The (102) face of GeTi$_3$ in I$\bar{4}$ was studied in ML-DFT (LDA), where its work function equals 4.04 eV.

rhombohedral B(10$\bar{1}$1) grown on orthorhombic BiVO$_4$(001) was studied in ML-r2SCAN+rVV10 (remark: this method failed a lab check), where its work of separation equals 2.59 J/m².

Ti on Al's site in AlN in Fm-3m was studied in ML-hybrid DFT (HSE06) (remark: further charges may be stable), where its transition level above valence band (0/-1) equals 3.99 eV.

Within ML-hybrid DFT (HSE06), AcAsOS2 in P4/nmm is found to have a predicted band gap of 0.68 eV.